Formula & Space group & System & Functional & Result \\
\hline
lanthanum magnesium hafnium oxide La2MgHfO6 & R-3 & - & ML-DFT (r2SCAN) & phonon free energy at 50 K 57.5 meV/atom \\
intermetallic NdMn4Fe8 & P31m & - & ML-DFT (r2SCAN) & elastic tensor component C44 47.0 GPa \\
MgSiAs2 & I-42d & - & ML-DFT (r2SCAN) & Fröhlich coupling constant α for holes 0.237 \\
manganese sodium chromium oxide MnNaCr2O6 & P1 & - & ML-r2SCAN+U shifted to the HSE06 gap & energy at which direct absorption first reaches 10 per micrometre 2.23 eV \\
RbHfPS5 & P-1 & - & ML-r2SCAN+rVV10 & energy offset of the second conduction band from the first 0.26 eV \\
Mg2FeTi3(PO4)6 & R3 & - & ML-r2SCAN+U & energy of the lowest non-ferromagnetic order relative to the ferromagnetic state 1 meV per magnetic atom \\
yttrium gallium selenide Y3GaSe6 & Cmc2_1 & T = 300 K & ML-DFT (r2SCAN) & 90% quantile of the κL-weighted phonon frequency distribution 96 cm^-1 \\
zirconium gallium boride Zr6Ga2B & P-62m & - & ML-DFT (r2SCAN) & universal anisotropy index A^U 0.195 \\
TaTe2 & R-3m & - & ML-r2SCAN+rVV10 & Debye temperature from the mean phonon frequency 233 K \\
strontium calcium telluride Sr5CaTe6 & C2/m & - & ML-r2SCAN+rVV10 & universal anisotropy index A^U 1.01 \\
intermetallic Ba8PdMg2 & C2/m & - & ML-r2SCAN+rVV10 & largest principal plasma frequency 1.65 eV \\
Co5SiO12 & P-1 & - & ML-r2SCAN+U+rVV10 shifted to the HSE06 gap & long-wavelength refractive index 2.71 \\